# Neural-network predictions for real and hypothetical materials (not calculations)

crystal	space group	system	functional	remark	trap level Et − Ev (+1/0) [eV]
MgIn2SiAs4	I-42m	In on Mg's site	ML-HSE	further charges may be stable	1.39
SiO2	P4_2/mnm	Si vacancy (VSi)	ML-HSE	further charges may be stable	0.99
TiO(NO3)2	C2/m	Cl on O's site	ML-HSE	further charges may be stable	2.20
YCuS2	P2_12_12_1	S on the Y site (SY)	ML-DD-RSH-CAM	further charges may be stable	0.60